Mg$_2$NbPd$_3$ (P4/mmm, tetragonal) was studied in ML-r2SCAN meta-GGA, where its plasma frequency ω$_p$ equals 5.34 eV. Au$_3$Sn$_4$ (C2/m, monoclinic) was studied in ML-r2SCAN meta-GGA, where its plasma frequency ω$_p$ equals 6.13 eV. Within ML-r2SCAN meta-GGA, DyMg$_{15}$ (P3m1, trigonal) is found to have a plasma frequency ω$_p$ of 3.98 eV. Within ML-r2SCAN+U, Cu$_7$FMn$_4$ (Pc, monoclinic) is found to have a plasma frequency ω$_p$ of 3.10 eV. Within ML-r2SCAN meta-GGA, AlGe$_{17}$Ir$_{21}$La$_{21}$Pd$_7$Pt$_4$ (P6$_3$mc, hexagonal) is found to have a plasma frequency ω$_p$ of 1.59 eV. Within ML-r2SCAN meta-GGA, Cu$_3$Ga (P-1, triclinic) is found to have a plasma frequency ω$_p$ of 7.53 eV. Within ML-r2SCAN meta-GGA, Au$_5$Mg$_6$Pt (Cmmm, orthorhombic) is found to have a plasma frequency ω$_p$ of 7.81 eV. Ta2Pd9Al (P4/mmm) was studied in ML-r2SCAN meta-GGA, where its plasma frequency ω$_p$ equals 2.53 eV. Within ML-r2SCAN, from the Fermi surface, Hf8Al7ZnTe7 (Pm) is found to have a direction-averaged plasma frequency of 2.49 eV. Sr8Ca4Zn3Cu3Pd6 (Amm2) was studied in ML-r2SCAN meta-GGA, where its plasma frequency ω$_p$ equals 2.75 eV. Within ML-r2SCAN meta-GGA, CoSbSc (P-62m, hexagonal) is found to have a plasma frequency ω$_p$ of 1.64 eV. Within ML-r2SCAN meta-GGA, Ag$_7$Al$_3$Y$_2$ (P2/m, monoclinic) is found to have a plasma frequency ω$_p$ of 4.78 eV. Within ML-r2SCAN meta-GGA, MgPdPtZn (R-3m, rhombohedral) is found to have a plasma frequency ω$_p$ of 6.50 eV. Ca$_3$Pd (R-3, rhombohedral) was studied in ML-r2SCAN meta-GGA, where its plasma frequency ω$_p$ equals 2.60 eV. Within ML-r2SCAN meta-GGA, Y4V2Ge14Ru9 (I4/mmm) is found to have a plasma frequency ω$_p$ of 1.81 eV. Pt$_3$W$_2$ (C2/m, monoclinic) was studied in ML-r2SCAN meta-GGA, where its plasma frequency ω$_p$ equals 3.90 eV.